Neural-network predictions

ZrO$_2$/crystalline MoLaPt$_2$ interface
functional: ML-r2SCAN
remark: a learned potential made the glass; this method failed a lab check
effective work function (EWF): 3.8 eV

(001)-oriented Co$_2$PdPt$_9$ surface (P4/mmm, No. 123)
functional: an ML model of the study of adsorption in HSE06+D4 (starting from r2SCAN's structures)
HSE06-D4 E$_{ad}$ of H: -0.6 eV

P42/nmc Nb4O5(100) on Fm-3m MgO(100)
functional: ML-r2SCAN+rVV10
remark: this method failed a lab check
work of separation per unit area: 1.6 J/m^2

Au$_2$Pb/AlGaN$_2$(0001) interface
functional: ML-r2SCAN with HSE06 band edges
remark: this method failed a lab check
Φ$_{Bn}$: 1.5 eV